Estimated by a model fitted to DFT

Within ML-r2SCAN+rVV10, Pt₂B(101̄0) [P6₃/mmc]/Y₂BiO₂(001) [I4/mmm] is found to have a work of separation of 3.41 J/m².
Within ML-r2SCAN+rVV10, Nb₅B₆(010) [Cmmm]/Nb(110) [Im3̄m] is found to have a work of separation of 4.32 J/m².
Within ML-r2SCAN+rVV10, Pm-3m PrHg(110) on Fm-3m BaTe(100) (remark: this method failed a lab check: work of separation) is found to have a work of separation of 0.69 J/m².
Within ML-r2SCAN+rVV10, Ga₂Te₅(101) [I4/m]/Sr₂Sn(001) [Pnma] is found to have a work of separation of 1.22 J/m².
Within ML-r2SCAN+rVV10, HfS₃(001) [P2₁/m]/Lu₂WO₆(001) [P2/c] is found to have a work of separation of 0.48 J/m².
BaPd(010) [Cmcm]/CrN(100) [Fm3̄m] was studied in ML-r2SCAN+rVV10 (remark: this method failed a lab check: work of separation), where its work of separation equals 1.2 J/m².
Within ML-r2SCAN+rVV10, VB(111) [Cmcm]/AgAlS₂(110) [I4̄2d] (remark: this method failed a lab check: work of separation) is found to have a work of separation of 1.5 J/m².
LaBO₃(101) [Pnma]/Ta₃N₅(001) [Cmcm] was studied in ML-r2SCAN+rVV10, where its work of separation equals 1.38 J/m².